ML estimates for known or invented materials

Ba2LaGaS5 (-111) surface (P-1) by ML-r2SCAN → surface energy σ 0.47 J m-2
Tc-Sn compound Tc<sub>5</sub>Sn<sub>3</sub> (#71), (012) slab by ML-r2SCAN → surface energy σ 1.36 J m-2
S1 Te8 (#5), (201) slab by ML-r2SCAN+rVV10 → surface energy σ 0.24 J m-2
zinc tin antimonide (ZnSn<sub>3</sub>Sb<sub>4</sub>) (#160), (11-20) slab by ML-r2SCAN+rVV10 → surface energy σ 0.55 J m-2